Surrogate-model predictions (not first-principles results).

We ran ML-r²SCAN, quasi-harmonic to first order on HfV3B8 in #191 and found that its r2SCAN-calculated average linear thermal expansivity at room temperature is 5.9 ×10⁻⁶ K⁻¹.